# Neural-network predictions for materials that may not exist

ML-r²SCAN predicts that Zr2Ni3Pt [R-3m] has a cohesive energy of 5.77 eV/atom. ML-r²SCAN predicts that cubic Ti9Mn3Ge4 [Fm-3m] has a cohesive energy of 4.64 eV/atom.